Machine-learning estimates, not calculations

{"formula": "beta-Si3N4", "sg": "P63/m", "case": "Zn replacing a Si atom beside B in place of one Si atom", "xc": "estimated HSE06", "binding energy (positive if they attract) (B_Si(0) + Zn_Si(0) + h⁺ → B_Si–Zn_Si(+1)) [eV]": 0.73}
{"formula": "β-Ga2O3", "case": "Be_Ga-Na_i pair", "xc": "ML-HSE06", "binding energy (positive if they attract) (Be_Ga(0) + Na_i(+1) → Be_Ga–Na_i(+1)) [eV]": 0.47}
{"formula": "MgO", "sg": "Fm-3m", "case": "B on Mg's site next to interstitial C", "xc": "ML-predicted HSE06", "binding energy, neutral complex from neutral partners [eV]": 4.63}
{"formula": "bixbyite In2O3", "sg": "Ia-3", "case": "N_i defect immediately neighbouring the Ga_In substitutional defect", "xc": "ML-estimated HSE06", "binding energy at E_F = the host's own trapped hole's level [eV]": 0.71}